Output of a DFT surrogate for possibly hypothetical materials:

silver actinium gallium telluride (Ag₂AcGaTe₄) (I4̄, No. 82), V_Ag[0] defect by ML-r2SCAN+rVV10 → vacancy-induced change in total magnetic moment 0.00 μ_B
intermetallic BaPdBi₃ (Pmn2₁, No. 31), V_Pd[0] defect by ML-DFT-LDA → vacancy-induced change in total magnetic moment 0.00 μ_B
intermetallic Ba₂Th₃CoPt₆ (P6̄2m, No. 189), V_Co[0] defect by ML-r2SCAN meta-GGA → vacancy-induced change in total magnetic moment 1.20 μ_B
manganese vanadium zinc oxide (Mn₃V₄Zn₃O₁₆) (P4₃32, No. 212), v_O[0] defect by ML-r2SCAN meta-GGA → vacancy-induced change in total magnetic moment 1.01 μ_B